Surrogate-model predictions

Formula	Space group	System	Functional	Remark	Result
β-Ga2O3	-	Li substituting for Ga with the In_Ga substitutional defect as its nearest neighbour	ML-HSE06	shallow levels aren't counted	+1/0 charge-state transition energy above the VBM 1.05 eV
4H-SiC	-	Cl on C's site next to interstitial K	ML-estimated HSE06	shallow levels aren't counted	E_C − ε(+1/0) 0.87 eV
zinc-blende ZnS	-	nearest-neighbour configuration of one La atom in place of a host Zn atom and substitutional Ti on the Zn site	ML-estimated HSE06	shallow levels aren't counted	ε(+1/0) measured down from the conduction band edge 0.39 eV
silicon	-	K_i interstitial beside interstitial Co	estimated HSE06	shallow levels aren't counted	transition level above valence band (+1/0) 1.06 eV
θ-Al2O3	-	Sn_Al-C_i complex	estimated HSE06	shallow levels aren't counted	ε(0/-1) above the valence band maximum 4.49 eV
B4 ZnO	-	extra Co atom between lattice sites next to Zn on the O sublattice	ML-estimated HSE06	shallow levels aren't counted	E(+4/+3) − E_VBM 0.68 eV
bixbyite Sc2O3	-	La at a site normally held by Sc and Re at a site normally held by Sc on neighbouring sites	ML-predicted HSE06	shallow levels aren't counted	-2/-3 transition level relative to the CBM (downward) 0.03 eV
Si2N2O	Cmc21	complex of fluorine in place of one oxygen atom and a germanium atom occupying a silicon site	surrogate HSE06	-	association energy for F_O(+1) + Ge_Si(0) → F_O–Ge_Si(+1) 0.24 eV
GaN	P63mc	F_i, q = +1, wurtzite	ML-r2SCAN	-	rate-limiting migration barrier 1.72 eV
HfZrO4	Pc	Ga on Hf's site next to Si on Zr's site, an ordered alloy	ML-HSE06	-	fixed-charge binding energy (q = -1) 0.49 eV
monoclinic HfO2	P21/c	Al on Hf's site next to Si on O's site	surrogate HSE06	-	binding energy for Al_Hf(-1) + Si_O(+4) → Al_Hf–Si_O(+3) 3.46 eV
zinc-blende AlAs	F-43m	Nb on the Al sublattice with Lu on the Al sublattice as its nearest neighbour	estimated HSE06	shallow levels aren't counted	ε(+1/0) above the valence band maximum 1.13 eV
GaSb	F-43m	+3 state of mobile interstitial Sc, zinc-blende	surrogate r2SCAN	-	long-range migration barrier 1.21 eV
quartz (SiO2)	P3221	Si_O-V_Si complex	ML-estimated HSE06	shallow levels aren't counted	energy of the 0/-1 transition below the conduction band bottom 2.82 eV
cubic BN	-	interstitial Cr atoms carrying total charge 0	ML-estimated r2SCAN	-	energy barrier for diffusion (excluding formation) 1.72 eV
diamond (C)	-	F_i defect next to the Fe interstitial	ML-estimated HSE06	-	reaction energy gain for F_i(-1) + Fe_i(+2) → F_i–Fe_i(+1) 3.05 eV
zinc-blende CdTe	-	one Ag atom in place of a host Cd atom in the first coordination shell of one Sc atom in place of a host Cd atom	ML-predicted HSE06	-	binding energy for Ag_Cd(-1) + Sc_Cd(+1) → Ag_Cd–Sc_Cd(0) 0.3 eV
ZrO2	P21/c	Cl interstitial in charge state +3, monoclinic	ML-r2SCAN	-	migration barrier 2.06 eV
germanium	-	Si_Ge-Sn_Ge pair	surrogate HSE06	-	neutral binding energy 0.01 eV
zinc-blende GaP	-	Se substituting for P and an interstitial N atom side by side	estimated HSE06	shallow levels aren't counted	position of the +1/0 level above the VBM 0.41 eV
Co	-	vacancy-assisted P on Co sites (with V_Co), hcp	ML-estimated r2SCAN	-	migration barrier 0.88 eV
zinc-blende SiGe	-	substitutional Mg on the Si sublattice next to a F_i interstitial, an ordered alloy	ML-predicted HSE06	shallow levels aren't counted	ε(-1/-3) − E_V 1.07 eV
bulk 2H-MoS2	-	nearest-neighbour pair of one Ag atom in place of a host Mo atom and Ge occupying one Mo site	ML-HSE06	shallow levels aren't counted	ε(0/-1) referenced to the valence band edge 0.13 eV
GaAs	F-43m	Nb migration by the vacancy mechanism, zinc-blende, on Ga's site, paired with a vacancy of Ga, charge -1	ML-estimated r2SCAN	-	migration barrier 2.07 eV
hexagonal La2O3	-	C_i-Cu_i complex	estimated HSE06	-	binding energy (positive if they attract) (Fermi level at the conduction band's bottom) 0.53 eV
cubic InP	F-43m	nearest-neighbor pair of a hydrogen atom at an interstitial site and a Nb_In substitution	ML-predicted HSE06	-	complex binding energy for total charge 0 0.72 eV
cubic In2O3	-	substitutional Cd on the In site paired with a single Ba atom replacing In at nearest-neighbour distance	estimated HSE06	shallow levels aren't counted	transition level above valence band (0/-1) 1.04 eV
WSe2	-	Sb_i(+1), bulk 2H	surrogate r2SCAN	-	energy barrier for diffusion (excluding formation) 1.15 eV
wurtzite AlN	P63mc	substitutional lithium on the aluminum sublattice next to an extra, interstitial chlorine atom	ML-estimated HSE06	-	complex binding energy for total charge +1 1.8 eV
In0.5Ga0.5As, with In and Ga in alternate (001) planes (the real alloy is mostly random)	-	Hf at a Ga site paired with an In interstitial	estimated HSE06	shallow levels aren't counted	transition level for +2/0 relative to the VBM 0.52 eV
rutile SnO2	P42/mnm	Cu_Sn-Sb_Sn pair	ML-estimated HSE06	shallow levels aren't counted	transition level above valence band (-1/-2) 1.88 eV
crystalline InGaZnO4, with Ga and Zn ordered in rows	-	Cr_i defect and Zn occupying one Ga site on neighbouring sites	ML-estimated HSE06	-	binding energy in the neutral charge state 2.97 eV